Surrogate-model predictions

We ran ML-predicted r²SCAN+rVV10 on an AgGaSe2(101) [I-42d]/CsICl2(10-11) [R-3m] stack and found that its separation work is 0.49 J/m².

We ran ML-predicted r²SCAN+rVV10 on a ThP(100) [Fm-3m]/TeO2(101) [P41212] stack (remark: this method failed a lab check: work of separation) and found that its separation work is 2.12 J/m².

We ran ML-predicted r²SCAN+rVV10 on an Y3Ge5(001) [Fdd2]/In(101) [I4/mmm] stack and found that its separation work is 1.17 J/m².

We ran ML-predicted r²SCAN+rVV10 on a Pd7Se4(110) [P21212]/IrGe4(0001) [P3121] stack and found that its separation work is 2.36 J/m².

We ran ML-predicted r²SCAN+rVV10 on a Mo5Ge3(100) [I4/mcm]/YZn(100) [Pm-3m] stack and found that its separation work is 2.86 J/m².

We ran ML-predicted r²SCAN+rVV10 on a NbAs(103) [I41md]/Zr2Se(100) [Pnnm] stack and found that its separation work is 2.11 J/m².

We ran ML-predicted r²SCAN+rVV10 on a TiIr3(100) [Pm-3m]/SrZnF4(001) [I41/a] stack (remark: this method failed a lab check: work of separation) and found that its separation work is 1.67 J/m².

When a Ba2Nb5O9(001) [P4/mmm]/SrTiO3(110) [Pm-3m] stack is calculated with ML-predicted r²SCAN+rVV10 (remark: this method failed a lab check: work of separation), the separation work is 1.13 J/m².